ML-DFT-HSE06 predicts that VKOCl$_4$ (C2) has a high-frequency dielectric constant ε$_∞$ of 3.3.

ML-r²SCAN+rVV10 gives monolayer ZrS$_3$ contacted by Pb(100) a work of adhesion W$_{adh}$ for rigid separation of 0.4 J/m2.

ML-r²SCAN+rVV10 with HSE06 band edges predicts that Rh(111) on Ga2O3(01−12) (corundum structure) has a Schottky barrier Φ$_n$ of 1.7 eV.

ML-DFT-r2SCAN gives YIn$_3$ in contact with O-terminated diamond(110) an interface energy E$_{int}$ of -1.8 J/m2.

ML-r²SCAN on a learned potential's paths predicts that B migration by the vacancy mechanism in Zr2CrB (Immm) (path: the easiest) has a diffusion barrier of 1.9 eV.

ML-DFT-r2SCAN gives Cu$_2$CaO$_2$ (I4$_1$/amd) a high-frequency dielectric constant ε$_∞$ of 6.0.

ML-DFT-HSE06 predicts that N at the S position in InAgSeS (Cc) (remark: further charges may be stable) has a (0/1+) thermodynamic transition level above the valence band edge of 0.0 eV.

ML-DFT-r2SCAN predicts that Rb3LiIn4Si8O24 (P2) has a G of 53 GPa.

ML-r²SCAN+rVV10 predicts that a (510) slab of In$_4$CdSb$_4$Te (Cm) has an E$_{surf}$ of 0.5 J/m2.

an ML model of a dielectric-dependent hybrid+SOC predicts that BaZr0.25Ti0.75O3/PbTiO3 on CaZr0.25Ti0.75O3(001) (remark: this method failed a lab check) has a VBO (first layer − the second layer) of -1.3 eV.

ML-r²SCAN+rVV10 gives BL SiSb$_2$Te$_4$ (remark: this method failed a lab check) a reversible work of separation per unit interface area of 0.33 J/m2.

ML-r²SCAN with HSE06 band edges gives C at the S position in Ag$_3$PS$_4$ (Pmn2$_1$) (at the allowed chemical potentials that minimize its formation energy) (remark: further charges may be stable) a formation energy with the Fermi level at midgap of 3.7 eV.